Surrogate-model predictions

## La3RhO7 [Cmcm], neutral V_O center, oxygen chemical potential at its upper limit
ML-DFT-r2SCAN results
E_f: 1.34 eV

## Sc3PtIn3Ge2 [P-62m], neutral V_Ge center, germanium chemical potential at its upper limit
ML-DFT-r2SCAN results
E_f: 0.82 eV